ML-DFT-r2SCAN predicts that a dilute Au solute in Ru (P63/mmc) has a dissolution energy from the elemental solute of 1.45 eV. ML-DFT-r2SCAN gives the (211) surface of CsRb3Li12Si4O16 (I4/m) a specific surface energy of 0.70 J m⁻². ML-r2SCAN+rVV10 predicts that CrSi15Te16 (Im-3m) has a ΔE_f of 0.15 eV per atom. ML-r2SCAN+U+rVV10 gives Pd5C5O14 (P1) a predicted E_g of 0.78 eV.